Surrogate-model predictions

[ML-r²SCAN+rVV10 with HSE06 band edges] Na1 Pr1 Te2 in Fd-3m, Pm incorporated on the Na sublattice (remark: further charges may be stable; 4f levels left out): charge-state transition level (0/+1) referenced to the VBM = 1.63 eV
[ML-r2SCAN] Lu2BaO4 in Pnma, (110) surface: surface formation energy = 1.17 J m-2
[ML-r²SCAN+rVV10] melt-quenched amorphous SnO2-In2O3-La2O3 (molar ratio 58.2:24.8:17) (remark: a learned potential made the glass): tensile modulus = 104 GPa
[ML-r²SCAN+rVV10] film of Cr(110) on CaZrO3(001) (remark: this method failed a lab check): separation work = 2.06 J m-2
[ML-r²SCAN+rVV10 with HSE06 band edges] Cd2 Te3 Zn1 in Cc, vanadium incorporated on the Zn sublattice (remark: further charges may be stable): charge-state transition level (0/+1) referenced to the VBM = 0.86 eV
[ML-r²SCAN+rVV10] La5Se6S2 in P4332, (210) surface: work function = 4.72 eV
[ML-HSE06] S2 Te1 Zn3 in Cc, Al incorporated on the Zn sublattice (remark: further charges may be stable): charge-state transition level (0/+1) referenced to the VBM = 2.57 eV
[ML-r2SCAN] Ir3 O10 Sr3 Ti1 in Cm, (100) facet: surface formation energy = 1.23 J m-2